crystal & space group & case & functional & IP [eV] \\
\hline
TlAl3N4 & I-42m & (102) surface & ML-r²SCAN & 5.49 \\